Machine-learning estimates, not calculations

1. palladium monotelluride (0001) [P6_3/mmc]/SrMg2Sb2(0001) [P-3m1] interface: ML-r2SCAN+rVV10 (remark: this method failed a lab check: work of separation) work per unit area to separate the interface into two free surfaces 1.72 J/m²